# Output of a DFT surrogate for known or invented materials (not simulated directly)

We ran ML-r²SCAN+rVV10 with HSE06 band edges on Zn(0001) on Ca-ended CaZrO3(010) (orthorhombic perovskite structure) and found that its Schottky barrier height for electrons is 1.88 eV.

We ran ML-r²SCAN+rVV10 with HSE06 band edges on Cu(001) on MoO3(100) (molybdite structure) and found that its Schottky barrier height for electrons is 0.36 eV.

We ran ML-r²SCAN+rVV10 with HSE06 band edges on Ta(110) on BiOCl(001) (matlockite structure) and found that its Schottky barrier height for electrons is -0.10 eV.

We ran ML-r²SCAN+rVV10 with HSE06 band edges on Cu(001) on HfGeO4(112) (scheelite structure) and found that its Schottky barrier height for electrons is 2.85 eV.

We ran ML-r²SCAN+rVV10 with HSE06 band edges on Pb(111) on ZnAl2O4(001) (spinel structure) and found that its Schottky barrier height for electrons is 2.32 eV.

When Ti(0001) on Y2Si2O7(111) (thortveitite structure) is calculated with ML-r²SCAN+rVV10 with HSE06 band edges, the Schottky barrier height for electrons is 1.65 eV.

When Au(111) on KCl(001) (rock salt structure) is calculated with ML-r²SCAN+rVV10 with HSE06 band edges, the Schottky barrier height for electrons is 3.75 eV.

We ran ML-r²SCAN+rVV10 with HSE06 band edges on Pb(111) on PbWO4(101) (scheelite structure) and found that its Schottky barrier height for electrons is 1.77 eV.

When RuAl(110) on ScPO4(100) (zircon structure) is calculated with ML-r²SCAN+rVV10 with HSE06 band edges, the Schottky barrier height for electrons is 2.14 eV.

When CuAu(101) on LiF(110) (rock salt structure) is calculated with ML-r²SCAN+rVV10 with HSE06 band edges, the Schottky barrier height for electrons is 6.30 eV.

We ran ML-r²SCAN+rVV10 with HSE06 band edges on Fe(110) on In2O3(110) (bixbyite structure) and found that its Schottky barrier height for electrons is -0.45 eV.

We ran ML-r²SCAN+rVV10 with HSE06 band edges on Be(0001) on ZnTiO3(10−14) (ilmenite structure) and found that its Schottky barrier height for electrons is 1.09 eV.

When Ba(110) on SnO2(110) (rutile structure) is calculated with ML-r²SCAN+rVV10 with HSE06 band edges, the Schottky barrier height for electrons is -0.73 eV.

We ran ML-r²SCAN+rVV10 with HSE06 band edges on Co(0001) on CeO2(110) (fluorite structure) and found that its Schottky barrier height for electrons is 0.79 eV.

We ran ML-r²SCAN+rVV10 with HSE06 band edges on TiN(001) on PbO(001) (litharge structure) and found that its Schottky barrier height for electrons is 0.05 eV.

When Ag(001) on BeO(10−10) (wurtzite structure) is calculated with ML-r²SCAN+rVV10 with HSE06 band edges, the Schottky barrier height for electrons is 5.08 eV.

When RuAl(110) on MgF2(101) (rutile structure) is calculated with ML-r²SCAN+rVV10 with HSE06 band edges, the Schottky barrier height for electrons is 3.16 eV.

We ran ML-r²SCAN+rVV10 with HSE06 band edges on TiN(001) on PbWO4(101) (scheelite structure) and found that its Schottky barrier height for electrons is 0.84 eV.

We ran ML-r²SCAN+rVV10 with HSE06 band edges on Mo(110) on SrO-ended SrTiO3(001) (cubic perovskite structure) and found that its Schottky barrier height for electrons is 0.20 eV.

When CuAu(101) on Sc2Si2O7(110) (thortveitite structure) is calculated with ML-r²SCAN+rVV10 with HSE06 band edges, the Schottky barrier height for electrons is 2.22 eV.

When Pt(001) on C(110) (diamond structure) is calculated with ML-r²SCAN+rVV10 with HSE06 band edges, the Schottky barrier height for electrons is 3.99 eV.

When CuPd(110) on YTaO4(−111) (M′-fergusonite structure) is calculated with ML-r²SCAN+rVV10 with HSE06 band edges, the Schottky barrier height for electrons is 2.15 eV.

When Sn(100) on AlPO4(10−12) (berlinite structure) is calculated with ML-r²SCAN+rVV10 with HSE06 band edges, the Schottky barrier height for electrons is 2.65 eV.

When Co(0001) on TiO2(110) (brookite structure) is calculated with ML-r²SCAN+rVV10 with HSE06 band edges, the Schottky barrier height for electrons is 0.44 eV.

We ran ML-r²SCAN+rVV10 with HSE06 band edges on Ru(0001) on B2O3(01−11) (trigonal boria structure) and found that its Schottky barrier height for electrons is 3.37 eV.

When Pt3Sn(111) on LiCl(001) (rock salt structure) is calculated with ML-r²SCAN+rVV10 with HSE06 band edges, the Schottky barrier height for electrons is 4.60 eV.

We ran ML-r²SCAN+rVV10 with HSE06 band edges on CuAu(101) on YAlO3(100) (orthorhombic perovskite structure) and found that its Schottky barrier height for electrons is 3.61 eV.

When Re(0001) on BaWO4(001) (scheelite structure) is calculated with ML-r²SCAN+rVV10 with HSE06 band edges, the Schottky barrier height for electrons is 1.95 eV.

When Na(110) on ZrO2(110) (polar orthorhombic hafnia structure) is calculated with ML-r²SCAN+rVV10 with HSE06 band edges, the Schottky barrier height for electrons is 1.05 eV.

When Pb(111) on KCl(001) (rock salt structure) is calculated with ML-r²SCAN+rVV10 with HSE06 band edges, the Schottky barrier height for electrons is 2.89 eV.

We ran ML-r²SCAN+rVV10 with HSE06 band edges on Pb(111) on YAlO3(100) (orthorhombic perovskite structure) and found that its Schottky barrier height for electrons is 3.14 eV.

When NiAl(110) on NaTaO3(120) (orthorhombic perovskite structure) is calculated with ML-r²SCAN+rVV10 with HSE06 band edges, the Schottky barrier height for electrons is 0.03 eV.